# Machine-learning estimates (not simulated directly)

Q: What does ML-r2SCAN meta-GGA give for Sr6CdHf(BS3)6 (R-3)?
A: The κ_L (avg., isotopically pure, 300 K, r2SCAN-BTE) is 0.7 W m⁻¹ K⁻¹.

Q: What does ML-r2SCAN meta-GGA give for GaY3O6 (R-3)?
A: The low-frequency dielectric constant is 13.